Properties predicted by machine learning (not simulated directly):

Ag–Sb–Te glass (26 at.% Ag, 49 at.% Sb and 25 at.% Te) by ML-r2SCAN (remark: a learned potential made the glass) => static dielectric constant 37.7